| formula | symmetry | theory | predicted band gap [eV] |
|---|---|---|---|
| SrCoTaO5 | C2/c | ML-HSE | 2.99 |
| Sr2LaAs2 | Ibam | ML-HSE | 0.00 |
| LiSrCaMg2AlN4 | P21/m | ML-DD-RSH-CAM with spin-orbit coupling | 4.00 |
| AgPd2Se3 | P-3m1 | ML-HSE | 0.22 |